Values estimated by a neural network for materials that may not exist (not first-principles results)

When amorphous B₃₂Nb₈W₆₀ is calculated with ML-DFT (r2SCAN) (remark: a learned potential made the glass), the per-atom formation energy is 0.05 eV atom⁻¹.
We ran ML-r²SCAN+rVV10 on amorphous Zr43Al29Ga22Ti6 oxide (remark: a learned potential made the glass) and found that its per-atom formation energy is -3.19 eV atom⁻¹.